TaPt3 on ZnTe(001) by ML-r2SCAN with HSE06 band edges (remark: this method failed a lab check) -> electron barrier 1.41 eV
interface between Er5Ga3 and AlN (0001) by ML-r2SCAN with HSE06 band edges (remark: this method failed a lab check; 4f levels left out) -> electron barrier 2.31 eV
interface between YPb3 and 6H-SiC (000-1) by ML-r2SCAN with HSE06 band edges (remark: this method failed a lab check) -> electron barrier 1.95 eV
NbPd3 on F-terminated diamond(111) by ML-r2SCAN with HSE06 band edges (remark: this method failed a lab check) -> electron barrier 0.66 eV
interface between ZrNi2Ga and AlAs (001) by ML-r2SCAN with HSE06 band edges (remark: this method failed a lab check) -> electron barrier 0.71 eV
interface between V2Ga5 and O-terminated diamond (001) by ML-r2SCAN with HSE06 band edges (remark: this method failed a lab check) -> electron barrier 3.30 eV
interface between W and 3C-SiC (110) by ML-r2SCAN with HSE06 band edges (remark: this method failed a lab check) -> electron barrier 0.48 eV
interface between Er5Si3 and AlSb (001) by ML-r2SCAN with HSE06 band edges (remark: this method failed a lab check; 4f levels left out) -> electron barrier 0.68 eV
interface between TaSn2 and 3C-SiC (001) by ML-r2SCAN with HSE06 band edges (remark: this method failed a lab check) -> electron barrier 0.45 eV
interface between Nb5Si3 and AlGaAs2 (110) by ML-r2SCAN with HSE06 band edges (remark: this method failed a lab check) -> electron barrier 0.76 eV
interface between YGa2 and AlP (110) by ML-r2SCAN with HSE06 band edges (remark: this method failed a lab check) -> electron barrier 0.56 eV
Sr5Ge3 on ZnTe(001) by ML-r2SCAN with HSE06 band edges (remark: this method failed a lab check) -> electron barrier 0.71 eV
Pt3Sn on β-Ga2O3(-201) by ML-r2SCAN with HSE06 band edges (remark: this method failed a lab check) -> electron barrier 0.92 eV
interface between VB2 and AlGaAs2 (110) by ML-r2SCAN with HSE06 band edges (remark: this method failed a lab check) -> electron barrier 0.70 eV
interface between RhO2 and InAlAs2 (001) by ML-r2SCAN with HSE06 band edges (remark: this method failed a lab check) -> electron barrier 1.08 eV
interface between LaH2 and AlN (10-10) by ML-r2SCAN with HSE06 band edges (remark: this method failed a lab check) -> electron barrier 2.31 eV